Estimates, from a fitted model

ML-estimated Debye temperature [K]
Remeika phase Pr3Co4Sn13 268
YAuPt4 261
LaNi2N1.67Si0.33 [I4/mmm, No. 139] 398
Nd2Cr2Sb2Cu3O10 371
Ni2O 391
CFe3In 408
LaTaRu 185
NiSb3 239
Na0.05Zr0.97Ta0.03Te3 181
DyIr3B1.8P0.2 [P6/mmm, No. 191] 376
HgH2Se2O [P21/c] 157
Ba2Na3Mn4As4P 252
Nb0.59Mo0.41 338
GdIn4P2 217
FeSi4 674
Hf0.1Zr0.9Br3.1 148
CaIr2As2 216
Tb26Ru8Al9 218
Cr1.21Sn0.1Te1.9 [P-3, No. 147] 204
TmCr4Sn8 271
VPH4O3 410
LaSr0.2Ba0.8CoO4 377
LuSi2Pd4 276
TaZn2 357